| Formula | Space group | Functional | Remark | Result |
|---|---|---|---|---|
| MgZnAuF₆ | #15 | ML-r2SCAN+U and HSE06 | - | electronic polarizability α_e 10 Å³ per formula unit |
| Ti₃AlC₂ on a β-Ga₂O₃ (100) substrate | - | ML-r2SCAN with HSE06 band edges | this method failed a lab check | p-SBH 4.2 eV |